Q: What does ML-r2SCAN give for La3MgRh8 (R3m, no. 160)?
A: The bare Drude plasma energy is 3.46 eV.

Q: What does ML-r2SCAN give for TaMnPd4 (P6/mmm, no. 191)?
A: The bare Drude plasma energy is 4.12 eV.

Task: estimate the ML-r2SCAN result for SmPt4Ag (F-43m, no. 216).
Answer: bare Drude plasma energy 4.74 eV

Q: What does ML-r2SCAN give for CaRuSbH (P4/nmm, no. 129)?
A: The bare Drude plasma energy is 2.57 eV.

Task: estimate the ML-r2SCAN result for Zr5Sb3B (P63/mcm, no. 193).
Answer: bare Drude plasma energy 2.52 eV

Task: estimate the ML-r2SCAN result for Sc4AsCSeS (P2/m).
Answer: bare Drude plasma energy 3.47 eV

Task: estimate the ML-r2SCAN result for MgAg4Al2 (R-3m, no. 166).
Answer: bare Drude plasma energy 7.13 eV

Q: What does ML-r2SCAN give for Pt2Ag3Au (Cm, no. 8)?
A: The bare Drude plasma energy is 5.75 eV.

Task: estimate the ML-r2SCAN result for Zr3W3Mo2 (Immm, no. 71).
Answer: bare Drude plasma energy 5.90 eV

Task: estimate the ML-r2SCAN result for Hf2MgSi2Ir (I4/mcm, no. 140).
Answer: bare Drude plasma energy 3.27 eV

Q: What does ML-r2SCAN give for Tm2Th2CdHgPt4 (P4/mbm, no. 127)?
A: The bare Drude plasma energy is 3.65 eV.

Q: What does ML-r2SCAN give for Ca8Bi7P8Ru16Se (P-3m1)?
A: The bare Drude plasma energy is 2.42 eV.

Task: estimate the ML-r2SCAN result for CaPdPtAu3 (P-6m2).
Answer: bare Drude plasma energy 5.09 eV

Task: estimate the ML-r2SCAN result for Sr2CaZn3 (P4/mmm).
Answer: bare Drude plasma energy 5.06 eV

Q: What does ML-r2SCAN give for Ca2Pt3Ga4Br (P-3m1)?
A: The bare Drude plasma energy is 4.72 eV.

Q: What does ML-r2SCAN give for Ta12InAl3 (Pmmm, no. 47)?
A: The bare Drude plasma energy is 3.50 eV.

Q: What does ML-r2SCAN give for Ca2ScAl9 (R-3m, no. 166)?
A: The bare Drude plasma energy is 4.18 eV.

Task: estimate the ML-r2SCAN result for Y3RhIn3As2 (P-62m, no. 189).
Answer: bare Drude plasma energy 3.05 eV

Task: estimate the ML-r2SCAN result for LaMg2Ta8O7 (P-31m).
Answer: bare Drude plasma energy 2.63 eV

Task: estimate the ML-r2SCAN result for PdP3 (Im-3).
Answer: bare Drude plasma energy 2.80 eV

Q: What does ML-r2SCAN give for Sr2PdAl7 (P-4m2, no. 115)?
A: The bare Drude plasma energy is 4.34 eV.

Q: What does ML-r²SCAN+rVV10 give for AlGaSbS2 (P63/mmc, no. 194)?
A: The bare Drude plasma energy is 4.47 eV.

Q: What does ML-r2SCAN give for HfNiMg6 (R-3m, no. 166)?
A: The bare Drude plasma energy is 3.95 eV.

Task: estimate the ML-r2SCAN result for Mn6V2Ge2W (P4/nmm, no. 129).
Answer: bare Drude plasma energy 3.45 eV

Q: What does ML-r2SCAN give for Ba2CaAs3 (Cmmm)?
A: The bare Drude plasma energy is 2.34 eV.

Task: estimate the ML-r2SCAN result for La2Ni4Ga3Ru (P-4m2, no. 115).
Answer: bare Drude plasma energy 3.38 eV

Task: estimate the ML-r2SCAN result for MgRh4As2 (P42/mnm, no. 136).
Answer: bare Drude plasma energy 4.05 eV

Q: What does ML-r2SCAN give for HfZrZn18Cu4 (Pm, no. 6)?
A: The bare Drude plasma energy is 4.07 eV.

Task: estimate the ML-r2SCAN result for Y32Ga3Cu21Ru8 (P-6m2, no. 187).
Answer: bare Drude plasma energy 1.96 eV

Q: What does ML-r²SCAN+rVV10 give for Mg2SrGa (Immm)?
A: The bare Drude plasma energy is 4.29 eV.

Q: What does ML-r2SCAN give for CaMnCoC2 (I-4m2)?
A: The bare Drude plasma energy is 3.19 eV.

Task: estimate the ML-r2SCAN result for Mg3Ta3V10Pd6W6 (R3m).
Answer: bare Drude plasma energy 2.42 eV